ML-DFT (r2SCAN) predicts that PtMnO₃ [P-1] has a predicted band gap of 0.78 eV. ML-r2SCAN with HSE06 band edges predicts that the ScPd/AlGaSb₂ (001) contact (remark: this method failed a lab check) has an electron barrier of 0.29 eV. ML-r2SCAN+rVV10 predicts that the (60-1) surface of CrI2Br [C2/m] has a surface energy of 0.19 J/m2. ML-hybrid DFT (HSE06) gives PuYBaO₆ (10-10) [P-31c] (from the bulk band edges) an ionization energy of 6.16 eV. ML-DFT (r2SCAN) gives Au₂Hf₂N [P-3m1] a formation energy of -0.97 eV/atom. ML-r2SCAN+rVV10 with HSE06 band edges predicts that berlinite-structured GaPO₄ (01−12) covered by Hf (0001) has an electron barrier of 2.07 eV. ML-DFT (r2SCAN) predicts that Zr2P [P-62m] has a formation energy of -1.15 eV/atom. ML-r2SCAN0 predicts that Zn₃LiK₇Ge₆O₂₀ [Pm] has a static dielectric constant of 6.8. ML-r2SCAN+rVV10 predicts that CsAsSeS2 [C2/m] has a shear modulus of 6.7 GPa. ML-r2SCAN+rVV10 predicts that the (100) surface of MgZnGe2P4 [I-4] has a surface energy of 1.03 J/m2. ML-DFT (r2SCAN) gives Pd₃NiNa₄B₄P₄ [Pccm] a bulk modulus of 78 GPa. ML-r2SCAN with HSE06 band edges predicts that B on Si's site in Ba5Si2N6 [P212121] (remark: further charges may be stable) has a transition level above valence band (0/-1) of 1.01 eV. ML-DFT (r2SCAN) gives Rh₆V₁₃Ti₁₃ [Pbcn] a bulk modulus of 166 GPa. ML-r2SCAN+rVV10 gives Cmcm ZrTe5(021) on Fm-3m MgO(100) (remark: this method failed a lab check) a work of separation of 0.27 J/m². an ML model of a dielectric-dependent hybrid + spin-orbit coupling gives the interface of Ba₀.₅Sr₀.₅Hf₀.₇₅Ti₀.₂₅O₃ with KTaO₃, strained to Ba₀.₅Sr₀.₅Hf₀.₇₅Ti₀.₂₅O₃ (001) (remark: this method failed a lab check) a hole barrier from the first layer into the second of -0.26 eV. ML-hybrid DFT (HSE06) predicts that the (10-1) surface of SrCo(CO3)2 [P-1] (from the bulk band edges) has an ionization energy of 6.39 eV. ML-r2SCAN+rVV10 gives trigonal Tm₂O₂S (01-11) covered by hexagonal Nb₂GaC (0001) (remark: this method failed a lab check) a work of separation of 1.77 J/m². ML-DFT (r2SCAN) gives ZrNiCoSi [F-43m] a plasma frequency of 2.98 eV. ML-PBEsol+U gives SrLa2ZrO6 [P21/c] a static dielectric constant of 32.6. ML-r2SCAN+U predicts that VGa₂BaO₆ [P1] has a mean electron effective mass of 9.7 m_e. ML-r2SCAN+rVV10 with HSE06 band edges gives K-ended cubic perovskite-structured KMgF₃ (001) covered by Pd (001) an electron barrier of 5.69 eV. ML-DFT (r2SCAN) gives Ru₃Cu₂Ga₆V₂Sc₁₈ (1 1 3) [P-4m2] a surface energy of 1.55 J/m2. ML-HSE06 + spin-orbit coupling gives In0.75Ga0.25P/Al0.625Ga0.375As0.125Sb0.875 on Al0.875Ga0.125Sb(001) (remark: this method failed a lab check) an electron barrier from the first layer into the second of 0.96 eV. ML-r2SCAN with hybrid band edges predicts that the Hf₀.₇Y₀.₃O₁.₈₅/1L MoTe₂ interface (remark: a learned potential made the glass; this method failed a lab check) has an electron barrier of 2.16 eV.